Surrogate-model predictions

Formula	Space group	Case	Method	Migration barrier [eV]
ZrO2	P42/nmc	Co migration by the interstitial mechanism, tetragonal, charge 0	surrogate r²SCAN	1.58
CSi	P6₃mc	vacancy-mediated sulfur diffusion on the carbon sublattice, 4H, q = -2	estimated r²SCAN	3.83
GaP	F4̄3m	Niᵢ diffusion, zinc-blende, q = +2	ML-estimated r²SCAN	0.84
HfO2	P21/c	Te migration by the vacancy mechanism, monoclinic, on O's site, paired with a vacancy of O, charge 0	ML-r²SCAN	3.44
BeO	P63mc	C migration by the interstitial mechanism, wurtzite, charge +2	ML-predicted r²SCAN	1.83
GeO₂	P3₁21	Pᵢ diffusion, α-quartz, q = +3	surrogate r²SCAN	1.61